Values estimated by a neural network for materials that may not exist

## amorphous (SiO2)0.701(La2O3)0.195(B2O3)0.065(P2O5)0.039
ML-r²SCAN+rVV10 results
remark: a learned potential made the glass
density: 3.72 g/cm³

## amorphous Si87Co8Sr5 oxide
ML-r²SCAN+rVV10 results
remark: a learned potential made the glass
density: 2.49 g/cm³